Rough figures, taken from calculations and perturbed at random

crystal	symmetry	system	theory	result
α-Al2O3	-	one Zn atom in place of a host Al atom with substitutional Ga on the Al site as its nearest neighbour	approximate HSE06	distance of the 0/-1 level below the conduction band 6.88 eV
HfO2	Pca21	nearest-neighbour pair of La at a site normally held by Hf and the Ta_Hf substitutional defect	approximate HSE06	depth of the 0/-1 level below the CBM 1.39 eV